1. junction between Y₀.₅Bi₀.₅ScO₃ and KNbO₃ on a (001) KVO₃ substrate: an ML model of a dielectric-dependent hybrid + SOC (remark: this method failed a lab check) hole barrier from the first layer into the second 0.89 eV
2. junction between β-Al₀.₂₅In₀.₅Ga₁.₂₅O₃ and β-Al₀.₂₅Ga₁.₇₅O₃ on a (010) β-Al₀.₅Ga₁.₅O₃ substrate: an ML model of a dielectric-dependent hybrid + SOC (remark: this method failed a lab check) hole barrier from the first layer into the second 0.16 eV
3. junction between β-Al₁.₂₅Ga₀.₇₅O₃ and β-Al₁.₂₅In₀.₂₅Ga₀.₅O₃ on a (001) β-Al₀.₇₅In₀.₅Ga₀.₇₅O₃ substrate: an ML model of a dielectric-dependent hybrid + SOC (remark: this method failed a lab check) hole barrier from the first layer into the second 0.05 eV
4. junction between LaScO₃ and LaAl₀.₅Sc₀.₅O₃ on a (001) Ba₀.₅Pb₀.₅TiO₃ substrate: an ML model of a dielectric-dependent hybrid + SOC (remark: this method failed a lab check) hole barrier from the first layer into the second 0.04 eV
5. junction between PbGeO₃ and Sr₀.₅Pb₀.₅ZrO₃ on a (001) PrScO₃ substrate: an ML model of a dielectric-dependent hybrid + SOC (remark: this method failed a lab check) hole barrier from the first layer into the second -0.16 eV
6. junction between β-Al₁.₂₅Ga₀.₇₅O₃ and β-Al₁.₅Ga₀.₅O₃ on a (2̄01) β-Al₀.₇₅In₀.₅Ga₀.₇₅O₃ substrate: an ML model of a dielectric-dependent hybrid + SOC (remark: this method failed a lab check) hole barrier from the first layer into the second 0.10 eV
7. Na0.5Ag0.5TaO3/KTaO3 on SrTiO3(001): an ML model of a dielectric-dependent hybrid + SOC (remark: this method failed a lab check) hole barrier from the first layer into the second 0.72 eV
8. SrHfO3/SrZr0.5Sn0.5O3 on Ca0.5Pb0.5SnO3(001): an ML model of a dielectric-dependent hybrid + SOC (remark: this method failed a lab check) hole barrier from the first layer into the second 0.19 eV
9. β-Al1.5In0.5O3/β-Al0.25In0.5Ga1.25O3 on β-Al0.25Ga1.75O3(001): an ML model of a dielectric-dependent hybrid + SOC (remark: this method failed a lab check) hole barrier from the first layer into the second -0.46 eV
10. junction between β-Al₁.₅Ga₀.₅O₃ and β-Al₀.₇₅Ga₁.₂₅O₃ on a (001) β-Al₀.₅Ga₁.₅O₃ substrate: an ML model of a dielectric-dependent hybrid + SOC (remark: this method failed a lab check) hole barrier from the first layer into the second -0.22 eV
11. β-In0.25Ga1.75O3/β-Al1.25In0.25Ga0.5O3 on β-Al0.5In0.5GaO3(010): an ML model of a dielectric-dependent hybrid + SOC (remark: this method failed a lab check) hole barrier from the first layer into the second 0.11 eV
12. CaZr0.5Sn0.5O3/KNb0.5Sb0.5O3 on KTaO3(001): an ML model of a dielectric-dependent hybrid + SOC (remark: this method failed a lab check) hole barrier from the first layer into the second -0.27 eV
13. SrTiO3/AgSbO3 on SrZr0.5Hf0.5O3(001): an ML model of a dielectric-dependent hybrid + SOC (remark: this method failed a lab check) hole barrier from the first layer into the second -0.22 eV
14. junction between β-Al₀.₂₅Ga₁.₇₅O₃ and β-Al₀.₇₅In₀.₅Ga₀.₇₅O₃ on a (010) β-Al₁.₂₅Ga₀.₇₅O₃ substrate: an ML model of a dielectric-dependent hybrid + SOC (remark: this method failed a lab check) hole barrier from the first layer into the second -0.09 eV
15. junction between β-Al₀.₇₅Ga₁.₂₅O₃ and β-Al₁.₅Ga₀.₅O₃ on a (010) β-Ga₂O₃ substrate: an ML model of a dielectric-dependent hybrid + SOC (remark: this method failed a lab check) hole barrier from the first layer into the second 0.15 eV
16. β-Al1.5Ga0.5O3/β-AlGaO3 on β-Ga2O3(001): an ML model of a dielectric-dependent hybrid + SOC (remark: this method failed a lab check) hole barrier from the first layer into the second -0.17 eV
17. junction between Sr₀.₅Pb₀.₅TiO₃ and CaZr₀.₇₅Ti₀.₂₅O₃ on a (001) SrSnO₃ substrate: an ML model of a dielectric-dependent hybrid + SOC (remark: this method failed a lab check) hole barrier from the first layer into the second 1.31 eV
18. junction between Sr₀.₅Ca₀.₅HfO₃ and BaZr₀.₅Ti₀.₅O₃ on a (001) BaTiO₃ substrate: an ML model of a dielectric-dependent hybrid + SOC (remark: this method failed a lab check) hole barrier from the first layer into the second -0.36 eV
19. junction between Sr₀.₅Pb₀.₅SnO₃ and Ba₀.₅Sr₀.₅ZrO₃ on a (001) BaTiO₃ substrate: an ML model of a dielectric-dependent hybrid + SOC (remark: this method failed a lab check) hole barrier from the first layer into the second 0.94 eV
20. junction between Ba₀.₅Sr₀.₅HfO₃ and PbTi₀.₅Ge₀.₅O₃ on a (001) SrTiO₃ substrate: an ML model of a dielectric-dependent hybrid + SOC (remark: this method failed a lab check) hole barrier from the first layer into the second -1.33 eV
21. Ba0.5Pb0.5HfO3/Sr0.5Pb0.5Sn0.5Ge0.5O3 on KTaO3(001): an ML model of a dielectric-dependent hybrid + SOC (remark: this method failed a lab check) hole barrier from the first layer into the second 0.08 eV
22. junction between SrSnO₃ and LaScO₃ on a (001) SrSnO₃ substrate: an ML model of a dielectric-dependent hybrid + SOC (remark: this method failed a lab check) hole barrier from the first layer into the second -0.64 eV
23. junction between β-Al₀.₇₅Ga₁.₂₅O₃ and β-AlIn₀.₅Ga₀.₅O₃ on a (001) β-Al₀.₂₅In₀.₅Ga₁.₂₅O₃ substrate: an ML model of a dielectric-dependent hybrid + SOC (remark: this method failed a lab check) hole barrier from the first layer into the second 0.05 eV
24. Ba0.5Sr0.5Hf0.75Ti0.25O3/Ba0.5Pb0.5Sn0.25Ti0.75O3 on Ba0.5Pb0.5SnO3(001): an ML model of a dielectric-dependent hybrid + SOC (remark: this method failed a lab check) hole barrier from the first layer into the second -0.66 eV